{"compound": "HfY3N4", "space_group": "Cmmm", "method": "ML-r²SCAN, quasi-harmonic to first order", "mean linear thermal expansion at 300 K by r2SCAN [10⁻⁶/K]": 7.3}
{"compound": "YAgAuZn", "space_group": "F-43m", "method": "ML-r²SCAN, quasi-harmonic to first order", "mean linear thermal expansion at 300 K by r2SCAN [10⁻⁶/K]": 19.7}